Learned estimates of DFT results for real and hypothetical materials (not calculations):

Cs5Ba7Sn8Sb14P3 (space group I-42d) / ML-hybrid DFT (HSE06) / predicted band gap: 1.14 eV
amorphous Zr61Ge23Hf16 oxide / ML-r²SCAN+rVV10 (remark: a learned potential made the glass) / density: 5.87 g/cm³
Pt4TeSe3 (space group R3m), (11-20) surface / ML-r²SCAN+rVV10 / surface energy: 0.94 J/m²
orthorhombic Mg5(BO3)3Cl (space group Pnma, #62), interstitial Ag (Ag_i), in the growth that favours it most / ML-r²SCAN with HSE06 band edges (remark: further charges may be stable) / formation energy with Fermi level in mid gap: 4.03 eV